Calculated results with some random noise added

approximate DFT (r2SCAN) gives As diffusing interstitially in ordered ferroelectric Hf₀.₅Zr₀.₅O₂ (-1 charge state) a [0 0 1] migration barrier of 0.76 eV.

approximate hybrid DFT (HSE06) gives Ca on Zr's site next to Ga on Zr's site in monoclinic ZrO2 (space group P21/c) (remark: the host may rearrange around Ca_Zr–Ga_Zr(-1); the host may rearrange around Ca_Zr(0)) a pair binding energy (Ca_Zr⁰ + Ga_Zr⁻¹ ⇌ (Ca_Zr-Ga_Zr)⁻¹, positive if bound) of 0.85 eV.

approximate DFT (r2SCAN) predicts that Sb diffusing interstitially in rutile GeO₂ (+3 charge state) has a barrier to long-range migration in three dimensions of 3.15 eV.

approximate DFT (r2SCAN) predicts that Ta diffusing interstitially in zinc-blende GaP (+2 charge state, unpaired electrons: 3) (remark: If the spin changes on the way, to 1 unpaired electrons, the barrier in r2SCAN could be as low as 1.89 eV; If the spin changes on the way, to 1 unpaired electrons, the barrier in HSE06 could be as low as 2.06 eV) has a barrier to long-range migration in three dimensions of 2.07 eV.

approximate DFT (r2SCAN) gives As diffusing interstitially in corundum Al₂O₃ (-1 charge state) a barrier to long-range migration in three dimensions of 1.21 eV.

approximate hybrid DFT (HSE06) predicts that Ti on Hf's site next to interstitial H in HfSiO4 (space group I41/amd) has a pair binding energy (Ti_Hf⁻² + Hᵢ⁻¹ ⇌ (Ti_Hf-Hᵢ)⁻³, positive if bound) of -0.46 eV.

approximate DFT (r2SCAN) predicts that In migration by the vacancy mechanism in W (space group Im-3m) (bcc, on W's site, paired with a vacancy of W) has a barrier to long-range migration in three dimensions of 2.43 eV.

approximate hybrid DFT (HSE06) gives the Ta_Hf-Sr_Hf associate in monoclinic HfO₂ (remark: the host may rearrange around Sr_Hf–Ta_Hf(+2); the host may rearrange around Sr_Hf(+2)) a pair binding energy (Fermi level at the host's own trapped hole's level, positive if bound) of -0.85 eV.

approximate hybrid DFT (HSE06) gives the O_N-Mg_Al associate in wurtzite AlN (space group #186) (remark: at or just beyond a band edge in HSE06) a transition level (-2/0) above E_v of 5.67 eV.

approximate hybrid DFT (HSE06) predicts that N-vacancy-assisted migration of N-site S in zinc-blende BN (+2 charge state) has a barrier to long-range migration in three dimensions of 7.05 eV.

approximate hybrid DFT (HSE06) gives Sb on Si's site next to a vacancy of Ge in zinc-blende SiGe (space group F-43m) (an ordered alloy) (remark: Sb_Si–v_Ge(0) can rearrange into a lower defect; Sb_Si–v_Ge(-1) can rearrange into a lower defect; Sb_Si–v_Ge can rearrange into a lower defect) an acceptor ionization energy (-1/0) of 0.33 eV.

approximate hybrid DFT (HSE06) gives S on As's site next to Si on Ga's site in zinc-blende GaAs (space group F-43m) a donor level (0/+1) above E_v of 1.15 eV.

approximate hybrid DFT (HSE06) predicts that the V_O-Al_Sc associate in cubic Sc₂O₃ (space group #206) has a pair binding energy (Al_Sc⁰ + V_O⁺² ⇌ (Al_Sc-V_O)⁺², positive if bound) of 0.12 eV.

approximate hybrid DFT (HSE06) predicts that the Fᵢ-Y_Ca associate in CaF₂ (space group #225) (remark: the host may rearrange around F_i(+1)) has a pair binding energy (Fermi level at the host's own trapped hole's level, positive if bound) of -0.55 eV.

approximate hybrid DFT (HSE06) gives Ge on Ga's site next to a vacancy of Ga in wurtzite GaN (space group P63mc) a pair binding energy (n-type limit, E_F = E_c, positive if bound) of 1.44 eV.

approximate DFT (r2SCAN) gives H diffusing interstitially in tetragonal SrTiO₃ (+1 charge state) a barrier to long-range migration in three dimensions of 0.53 eV.

approximate hybrid DFT (HSE06) predicts that C on N's site next to a vacancy of N in Si2N2O (space group Cmc21) (remark: C_N–v_N(0) can rearrange into a lower defect; C_N–v_N can rearrange into a lower defect; v_N(0) can rearrange into a lower defect; v_N can rearrange into a lower defect) has a pair binding energy (neutral defects, positive if bound) of 1.86 eV.

approximate hybrid DFT (HSE06) gives the Au_Si-Al_Si associate in diamond cubic Si a pair binding energy (Al_Si⁻¹ + Au_Si⁺¹ ⇌ (Al_Si-Au_Si)⁰, positive if bound) of 1.13 eV.

approximate DFT (r2SCAN) gives Au-vacancy-assisted migration of Au-site Co in fcc Au a barrier to long-range migration in three dimensions of 0.62 eV.

approximate DFT (r2SCAN) gives Ga diffusing interstitially in zircon-type ZrSiO₄ (+3 charge state) a [0 0 1] migration barrier of 0.31 eV.

approximate hybrid DFT (HSE06) predicts that the N_Se-Cl_Se associate in 2H-WSe₂ has a pair binding energy (neutral defects, positive if bound) of 2.13 eV.

approximate DFT (r2SCAN) predicts that Au diffusing interstitially in 4H-SiC (+1 charge state) has a 2D migration barrier in the (0 0 1) plane of 0.78 eV.

approximate hybrid DFT (HSE06) predicts that the V_In-Sn_In associate in InGaZnO₄ (space group #10) (long-range-ordered alloy) (remark: the host may rearrange around Sn_In–v_In(+1)) has a transition level (-1/+1) above E_v of 1.15 eV.

approximate hybrid DFT (HSE06) gives the Be_Ga-Be_Ga associate in CuAu-I ordered In₀.₅Ga₀.₅As (space group #115) (long-range-ordered alloy) (remark: Be_Ga–Be_Ga(-2) can rearrange into a lower defect) a pair binding energy (p-type limit, E_F = E_v, positive if bound) of -0.38 eV.